Surrogate-model predictions

Within ML-predicted r2SCAN+rVV10, P42/mnm RuO2(100) on Immm Nb3B4(001) is found to have a W_sep of 4.8 J/m2.
Within ML-predicted r2SCAN+rVV10, cubic VIr₃(110)/monoclinic Bi₂In₄S₉(100) (remark: this method failed a lab check: work of separation) is found to have a W_sep of 1.8 J/m2.
AgMg(110) on N-ended MoN(11−20) (δ-MoN structure) was studied in ML-predicted r2SCAN+rVV10 (remark: this method has passed no lab check, and failed one on pairs that react), where its W_sep equals 1.6 J/m2.
Within ML-predicted r2SCAN+rVV10, Cmcm FeAl6(111) on Fm-3m Rb2O(110) (remark: this method failed a lab check: work of separation) is found to have a W_sep of 1.6 J/m2.
Within ML-predicted r2SCAN+rVV10, orthorhombic ZrGe(110)/cubic BaO(100) (remark: this method failed a lab check: work of separation) is found to have a W_sep of 1.2 J/m2.
Within ML-predicted r2SCAN+rVV10, tetragonal TiSb₂(110)/cubic NdS(100) is found to have a W_sep of 1.3 J/m2.
Within ML-predicted r2SCAN+rVV10, tetragonal In(110)/orthorhombic Ni₂Si(101) is found to have a W_sep of 2.3 J/m2.
cubic GaAs(110)/rhombohedral KDyS₂(0001) was studied in ML-predicted r2SCAN+rVV10, where its W_sep equals 0.2 J/m2.
Within ML-predicted r2SCAN+rVV10, orthorhombic Pt₃Ge₂(001)/orthorhombic SrTa₂O₆(101) (remark: this method failed a lab check: work of separation) is found to have a W_sep of 1 J/m2.
cubic NbIr₃(100)/tetragonal RuO₂(101) was studied in ML-predicted r2SCAN+rVV10, where its W_sep equals 4.2 J/m2.
the NiAl(110)–Sr₂TiO₄(001) interface was studied in ML-predicted r2SCAN+rVV10 (remark: this method failed a lab check: a work of adhesion's change between two substrates), where its W_sep equals 1 J/m2.
orthorhombic CaAg(001)/cubic MgAu(111) was studied in ML-predicted r2SCAN+rVV10, where its W_sep equals 1.8 J/m2.
hexagonal NbAu₂(101̄0)/orthorhombic PtF₄(010) was studied in ML-predicted r2SCAN+rVV10 (remark: this method failed a lab check: work of separation), where its W_sep equals 5.3 J/m2.
Within ML-predicted r2SCAN+rVV10, cubic Ni(111)/cubic YIr₂(111) is found to have a W_sep of 3.5 J/m2.
tetragonal IrO₂(110)/orthorhombic Li₃PO₄(100) was studied in ML-predicted r2SCAN+rVV10 (remark: this method failed a lab check: work of separation), where its W_sep equals 1.2 J/m2.
Fm-3m AcH2(111) on P63mc Ru7B3(0001) was studied in ML-predicted r2SCAN+rVV10, where its W_sep equals 3.1 J/m2.
rhombohedral Fe₂O₃(011̄2)/rhombohedral RhF₃(011̄2) was studied in ML-predicted r2SCAN+rVV10, where its W_sep equals 1.7 J/m2.
I4/mmm In(001) on Cmcm Pd3S(111) was studied in ML-predicted r2SCAN+rVV10, where its W_sep equals 2.9 J/m2.
cubic Nb₃Ge(111)/rhombohedral InSe(0001) was studied in ML-predicted r2SCAN+rVV10 (remark: this method failed a lab check: work of separation), where its W_sep equals 2 J/m2.
Cu3Au(111) on N-ended Ta2N(11−21) (ε-Fe2N structure) was studied in ML-predicted r2SCAN+rVV10 (remark: this method has passed no lab check, and failed one on pairs that react), where its W_sep equals 2 J/m2.
Within ML-predicted r2SCAN+rVV10, tetragonal NbRu(111)/orthorhombic ZrTe₅(010) is found to have a W_sep of 2.1 J/m2.
Within ML-predicted r2SCAN+rVV10, cubic Nb₃Sn(100)/orthorhombic LaGaO₃(100) (remark: this method failed a lab check: work of separation) is found to have a W_sep of 2 J/m2.
hexagonal YGa₂(112̄0)/monoclinic Ni₃Sn₄(201̄) was studied in ML-predicted r2SCAN+rVV10, where its W_sep equals 2.2 J/m2.
cubic Au(110)/cubic GaAs(111)A was studied in ML-predicted r2SCAN+rVV10 (remark: this method failed a lab check: work of separation), where its W_sep equals 1.9 J/m2.
Within ML-predicted r2SCAN+rVV10, hexagonal AlTi₄N₃(0001)/cubic PbSe(111) (remark: this method failed a lab check: work of separation) is found to have a W_sep of 2.5 J/m2.
Within ML-predicted r2SCAN+rVV10, tetragonal TiAl(101)/cubic LiI(111) (remark: this method failed a lab check: work of separation) is found to have a W_sep of 0.6 J/m2.
Within ML-predicted r2SCAN+rVV10, P-4m2 AlInAs2(100) [zincblende (110)] on Fm-3m LaP(100) is found to have a W_sep of 0.8 J/m2.
rhombohedral PdCoO₂(011̄2)/orthorhombic CuTe(001) was studied in ML-predicted r2SCAN+rVV10, where its W_sep equals 0.5 J/m2.
trigonal NiTe₂(0001)/rhombohedral RbLaS₂(101̄4) was studied in ML-predicted r2SCAN+rVV10 (remark: this method failed a lab check: work of separation), where its W_sep equals 0.4 J/m2.
Within ML-predicted r2SCAN+rVV10, cubic CdTe(100)/monoclinic HfO₂(111̄) is found to have a W_sep of 0.5 J/m2.
Ni(001) on Ni2Si(100) (Co2Si structure) was studied in ML-predicted r2SCAN+rVV10 (remark: this method has passed no lab check, and failed one on pairs that react), where its W_sep equals 4.4 J/m2.
Within ML-predicted r2SCAN+rVV10, cubic Ir(110)/cubic LiGa(100) is found to have a W_sep of 3.9 J/m2.